Machine-learning estimates, not calculations

compound  symmetry  system  functional  remark  result
β-Ga2O3  C2/m  substitutional Li on the Ga site immediately neighbouring a single O interstitial  ML-HSE06  shallow levels aren't counted  +2/+1 level below the conduction band minimum 3.33 eV
alpha-Ge  -  C on Ge's site next to interstitial C  ML-estimated HSE06  shallow levels aren't counted  (0/-1) level measured from the valence band maximum 0.73 eV
InGaZnO4  P2/m  one S atom in place of a host O atom immediately neighbouring Si at a site normally held by In, an ordered alloy  estimated HSE06  -  binding energy associated with S_O(+2) + Si_In(+1) → S_O–Si_In(+3) -0.08 eV
cubic BAs  -  In in place of one B atom beside a C_B substitution  estimated HSE06  -  neutral-state association energy 0.26 eV
α-Al2O3  -  Sc occupying one Al site paired with Fe at a site normally held by Al at nearest-neighbour distance  ML-HSE06  shallow levels aren't counted  transition level for +2/+1 relative to the VBM 0.48 eV
cubic InP  F-43m  Mn_In-H_i pair  surrogate HSE06  -  binding energy (positive if they attract) (Mn_In(0) + H_i(+1) → Mn_In–H_i(+1)) 0.54 eV
CoSi2  Fm-3m  vacancy-assisted Re on Si sites (with V_Si), fluorite-type  ML-r2SCAN  -  kinetic barrier to long-range diffusion 2.38 eV
2H-MoS2  P63/mmc  Hf on Mo's site next to Nb on Mo's site  surrogate HSE06  -  binding energy at E_F = mid-gap -0.61 eV
La2O3  -  Se_O + V_O complex, q = 0, hexagonal  ML-estimated r2SCAN  -  migration enthalpy 2.9 eV
4H-SiC  -  nearest-neighbour configuration of Hf on the Si sublattice and the C vacancy  ML-estimated HSE06  -  reaction energy gain for Hf_Si(0) + v_C(0) → Hf_Si–v_C(0) 2.1 eV
Si2N2O  Cmc21  O in place of one N atom next to Ta substituting for Si  ML-estimated HSE06  -  binding energy (attraction positive) for O_N(0) + Ta_Si(0) → O_N–Ta_Si(0) 2.38 eV
C  Fd-3m  complex of S substituting for C and interstitial Na  ML-predicted HSE06  shallow levels aren't counted  ε(+3/+2) − E_V 0.88 eV
rutile SnO2  P42/mnm  Lu on Sn's site next to interstitial Co  ML-estimated HSE06  shallow levels aren't counted  thermodynamic +1/0 level above the valence band 2.54 eV
Hf0.5Zr0.5O2 in hafnia's polar orthorhombic form, with Hf and Zr in alternate (001) planes  -  1NN complex of the W_Zr substitutional defect with one Be atom in place of a host Zr atom  estimated HSE06  -  binding energy in the neutral charge state 5.17 eV
monoclinic ZrO2  -  In on Zr's site next to W on Zr's site  ML-HSE06  shallow levels aren't counted  transition level above valence band (+2/+1) 0.25 eV
wurtzite AlN  -  complex of the Mn_i defect and the Sc_Al substitutional defect at nearest-neighbour separation  surrogate HSE06  shallow levels aren't counted  transition level above valence band (0/-1) 5.35 eV
Mo  -  Y_Mo + V_Mo complex, bcc  surrogate r2SCAN  -  migration barrier 1.66 eV
ceria (CeO2)  Fm-3m  complex of a vacancy on the Ce site and interstitial N  estimated HSE06  -  association energy for v_Ce(-4) + N_i(-1) → v_Ce–N_i(-5) 0.12 eV
bulk 2H-WS2  -  1NN complex of Cu at an interstitial site with a vacant S site  ML-HSE06  shallow levels aren't counted  +1/0 level, VBM-referenced 0.37 eV
BN  F-43m  Si-on-N substitution adjacent to the In-on-B substitution  surrogate HSE06  shallow levels aren't counted  energy of the +1/0 transition above the valence band top 2.02 eV
bixbyite Y2O3  -  Y monovacancy adjacent to substitutional Te on the O site  ML-predicted HSE06  -  binding energy of the neutral pair 5.13 eV
c-Si  -  Li_i defect directly beside P occupying one Si site  ML-estimated HSE06  -  binding energy (positive if they attract) (P_Si(+1) + Li_i(+1) + 2 e⁻ → P_Si–Li_i(0)) -0.01 eV
ZrSiO4  -  Fe atom at an interstitial site with charge +1, zircon-type  ML-r2SCAN  -  migration barrier 0.44 eV
monoclinic HfO2  -  complex of niobium at a hafnium site and an extra, interstitial nickel atom  ML-HSE06  -  binding energy for Nb_Hf(-1) + Ni_i(-1) → Nb_Hf–Ni_i(-2) 0.34 eV